{"compound": "Sc2C", "space_group": "P-31m", "system": "Sc migration by the interstitial mechanism, path: the easiest", "method": "ML-r2SCAN on a learned potential's paths", "migration barrier [eV]": 0.70}
{"compound": "LaPt2P2", "space_group": "I4/mmm", "system": "migration of the phosphorus interstitial, path: the easiest", "method": "ML-r2SCAN on a learned potential's paths", "migration barrier [eV]": 0.41}
{"compound": "KGaO2", "space_group": "Pca21", "system": "K migration by the interstitial mechanism, charge: 1, path: the easiest", "method": "ML-r2SCAN on a learned potential's paths", "migration barrier [eV]": 0.16}
{"compound": "Ca3Pd8Bi", "space_group": "R3m", "system": "calcium vacancy migration, path: the easiest", "method": "ML-r2SCAN on a learned potential's paths", "migration barrier [eV]": 1.21}
{"compound": "foordite (tin niobate)", "system": "migration of the tin interstitial, ion charge: 2, path: the easiest", "method": "ML-HSE06 on a learned potential's paths", "migration barrier [eV]": 0.75}
{"compound": "RhPd3", "space_group": "Pm-3m", "system": "palladium vacancy migration, path: the easiest", "method": "ML-r2SCAN on a learned potential's paths", "migration barrier [eV]": 0.97}
{"compound": "Ni2AuAl3", "space_group": "P4/mmm", "system": "gold vacancy migration, path: the easiest", "method": "ML-r2SCAN on a learned potential's paths", "migration barrier [eV]": 1.03}
{"compound": "strontium orthostannate (Sr2SnO4)", "space_group": "I4/mmm", "system": "oxygen vacancy migration, ion charge: -2, path: the easiest", "method": "ML-HSE06 on a learned potential's paths", "migration barrier [eV]": 0.46}
{"compound": "LaPdBi", "space_group": "P63mc", "system": "palladium vacancy migration, path: the easiest", "method": "ML-r2SCAN on a learned potential's paths", "migration barrier [eV]": 1.30}
{"compound": "BaPtO4", "space_group": "C2/c", "system": "barium vacancy migration, ion charge: 2, path: the easiest", "method": "ML-r2SCAN on a learned potential's paths", "migration barrier [eV]": 1.10}
{"compound": "In3TlSb4", "space_group": "P-43m", "system": "migration of the indium interstitial, ion charge: 3, path: the easiest", "method": "ML-r2SCAN+rVV10 on a learned potential's paths", "migration barrier [eV]": 0.73}
{"compound": "Al2SiO5", "space_group": "P21/c", "system": "aluminum vacancy migration, ion charge: 3, path: the easiest", "method": "ML-r2SCAN on a learned potential's paths", "migration barrier [eV]": 1.69}